| Compound | Space group | Case | Method | Remark | Result |
|---|---|---|---|---|---|
| amorphous Ge31Si9Ga7Se41Te12 | - | - | an ML model of a learned potential | - | mass density 4.51 g cm⁻³ |
| BaCaO2 | Pnma | Cl(O) center, in the growth that favours it most | ML-r2SCAN with HSE06 band edges | further charges may be stable | E_form (EF at midgap) 0.45 eV |